Surrogate-model predictions for known or invented materials (not calculations).

Calculations on scandium dissolved at low concentration in cubic W (space group #229) with ML-r2SCAN yield a ΔH_sol (elemental solute reference) of 0.2 eV.
With ML-r2SCAN+rVV10, we obtain for triclinic C18H13NO4 (space group #2) a bulk elastic modulus of 14 GPa.
With ML-r2SCAN+rVV10, we obtain for Rb3P (space group P63/mmc) a CBM effective mass of 0.18 m₀.
With ML-r2SCAN, we obtain for the orthorhombic Mn2TaTi2 (131) surface (space group #63) a specific surface energy of 2.5 J/m2.
With ML-r2SCAN+rVV10, we obtain for Zn and In on each other's sites in ZnIn2S4 (space group R3m) (charge: 0) an antisite pair formation energy (nearby sites) of 0.0 eV.
Calculations on Bi(0001) on BeAl2O4(101) (olivine structure) with ML-r2SCAN+rVV10 with HSE06 band edges yield a φBn of 5.0 eV.
Calculations on W3SeS5 (space group Pna21) with ML-HSE06+D3 yield a predicted bandgap of 1.5 eV.
Calculations on tetragonal tin monoxide (001) deposited on tetragonal Ga2AsP(112) [zincblende (110)] with ML-r2SCAN+rVV10 with HSE06 band edges yield a VBO (film − the substrate) of 0.3 eV.
Calculations on a substitutional barium impurity at the gold site (BaAu) in monoclinic Au2Y (space group #12) with ML-r2SCAN with HSE06 band edges (remark: further charges may be stable) yield a (+1/0) thermodynamic transition level above the valence band edge of 1.0 eV.
Calculations on amorphous lanthanum hafnium aluminum oxide (Hf/(La+Hf+Al) = 0.09, Al/(La+Hf+Al) = 0.08) with ML-r2SCAN+rVV10 (remark: a learned potential made the glass) yield a tensile modulus of 84 GPa.
With ML-r2SCAN, we obtain for tetragonal Ti2VSi2Ni2Ir2 (space group #99) a bulk elastic modulus of 221 GPa.
Calculations on the HgSe0.9375Te0.0625/AlAs0.25P0.5Sb0.25 interface, pseudomorphic on GaAs(110) with ML-HSE06 with spin–orbit coupling (remark: this method failed a lab check) yield a VBO (first layer − the second layer) of 0.4 eV.
Calculations on VCo (space group Pnma) with ML-r2SCAN (remark: without LO-TO splitting) yield a top zone-centre optical mode of 301 cm⁻¹.
With ML-r2SCAN+rVV10, we obtain for AgC5Na3O2N4·2H2O (space group P1) a CBM effective mass of 1.4 m₀.
Calculations on tetragonal NbZnF6 (space group #102) with ML-DD-r2SCANH with spin-orbit coupling yield a predicted bandgap of 4.6 eV.
Calculations on amorphous Si-La-Ta-O-N (cation ratio Si:La:Ta = 45:33:22, N/(N+O) = 0.34) with ML-HSE06 (remark: a learned potential made the glass) yield a predicted band gap including tail states of 3.9 eV.
Calculations on Re(0001) on YOF(0001) (rhombohedral oxyfluoride structure) with ML-r2SCAN+rVV10 with HSE06 band edges yield a φBn of 3.0 eV.
Calculations on a film of Pb3Mo on amorphous zirconia with ML-r2SCAN (remark: a learned potential made the glass) yield a W_sep (unrelaxed) of 0.3 J/m2.
With ML-r2SCAN, we obtain for Sr2InIr3Sc4 (space group P-4m2) a predicted bandgap of 0.0 eV.
With ML-r2SCAN and r2SCAN+rVV10, we obtain for rhombohedral Be3B2Te6 (space group #146) a high-frequency dielectric constant ε∞ of 7.9.
With ML-r2SCAN with HSE06 band edges, we obtain for vanadium disilicide in contact with cadmium telluride (001) (remark: this method failed a lab check) a φBn of 0.4 eV.
With ML-r2SCAN+U, we obtain for orthorhombic CaK2Cl5 (space group #62) (remark: without LO-TO splitting) a top zone-centre optical mode of 281 cm⁻¹.
Calculations on amorphous Si74Ti26 oxynitride with 30% N with ML-r2SCAN (remark: a learned potential made the glass) yield a predicted band gap including tail states of 2.0 eV.
Calculations on the monoclinic Zn5Cd3Cl16 (100) surface (space group #5) with ML-r2SCAN+rVV10 yield an ionization potential (IP) of 7.7 eV.
Calculations on trigonal Mn2SrO8 (space group #147) with ML-r2SCAN+U+rVV10 and HSE06 yield a low-frequency dielectric constant of 8.
Calculations on the (1110) surface of MgHg2Zn2Se5 (space group I-4m2) (from the bulk band edges) with ML-r2SCAN+rVV10 yield an ionization potential (IP) of 5.7 eV.
With ML-r2SCAN+rVV10, we obtain for amorphous Ni–Si–Te (2 at.% Ni, 36 at.% Si and 62 at.% Te) (remark: a learned potential made the glass) a formation energy of 0.0 eV per atom.
With ML-r2SCAN+rVV10, we obtain for amorphous Nb–As–Te (8 at.% Nb, 15 at.% As and 77 at.% Te) (remark: a learned potential made the glass) a density of 5.6 g/cm³.
Calculations on Sr2GeO4 (space group Ama2) with ML-HSE06 yield a predicted bandgap of 5.4 eV.
Calculations on La2MnZnAs2O2 (space group P-4m2) with ML-r2SCAN yield an electronic dielectric permittivity εel (r2SCAN meta-GGA) of 8.
Calculations on triclinic NiCu2GeO5 (space group #2) with ML-HSE06 yield a high-frequency dielectric constant ε∞ of 4.1.
With ML-r2SCAN, we obtain for a dilute Al solute in Ta (space group Im-3m) a ΔH_sol (elemental solute reference) of -0.4 eV.